In place of calculations or measurements, all entries below give a machine-learned model's estimate of what the named method would yield. Some random noise has been added.

For a defect pair in BN (F-43m) with Ti at an interstitial site next to Ru at a site normally held by B, we find the ML-estimated HSE06 neutral binding energy (referenced to the two isolated neutral defects, positive if pairing is favoured) to be 1.2 eV.
The binding energy (drop in energy from two distant neutral defects to one neutral pair) that ML-estimated HSE06 assigns to a single Bi atom replacing O as a nearest neighbour of the Bi_O substitutional defect in rutile TiO2 is 0.7 eV.
The association energy (energy released on pairing, with all species neutral) for vanadium occupying one Si site and H at an interstitial site on neighbouring sites in HfSiO4, according to ML-estimated HSE06, is about 0.73 eV.
For the pairwise binding energy of a pair of adjacent defects in Ga2O3 (C2/m) comprising the Pt_i defect and Co occupying one Ga site (remark: all defects neutral), ML-estimated HSE06 yields about 0.70 eV.
The ML-estimated HSE06 prediction for the neutral binding energy (referenced to the two isolated neutral defects, positive if pairing is favoured) of vanadium at an interstitial site as a nearest neighbour of one Mo atom in an interstitial position in wurtzite AlN is about 2.8 eV.
The ML-estimated HSE06 number for the binding energy (drop in energy from two distant neutral defects to one neutral pair) of the defect formed when the V_N defect captures a single W interstitial in orthorhombic Si2N2O is 4.5 eV.
